Estimated by a model fitted to DFT

4H-SiC, nearest-neighbor Pt_C–Mg_Si pair / estimated hybrid DFT (HSE06) / pair binding energy for Mg_Si⁻ + Pt_C²⁺ ⇌ (Mg_Si–Pt_C)⁺ (positive means attraction): 3.09 eV